Estimates for ideal, clean interfaces

CsCl-type PrCd(110)/rhombohedral Bi<sub>2</sub>Te<sub>2</sub>Se(0001) interface by ML-estimated r2SCAN+rVV10 (remark: this method failed a lab check: work of separation) → work of separation per unit area 1.09 J m-2